Estimates for ideal, clean interfaces

At the ML-estimated r2SCAN+rVV10 level, Zn(0001) bonded to Ca-terminated CaTiO3(010) (remark: this method failed a lab check: a work of adhesion's change between two substrates) shows a work of separation of 0.75 J/m^2.
At the ML-estimated r2SCAN+rVV10 level, Ir(100) on top of Ba2ZnO3(001) (remark: this method failed a lab check: work of separation) shows a work of separation of 1.56 J/m^2.
At the ML-estimated r2SCAN+rVV10 level, CsH(100) on top of CuSbS2(001) shows a work of separation of 0.47 J/m^2.
At the ML-estimated r2SCAN+rVV10 level, NbAs(101) on top of RbYS2(0001) (remark: this method failed a lab check: work of separation) shows a work of separation of 0.26 J/m^2.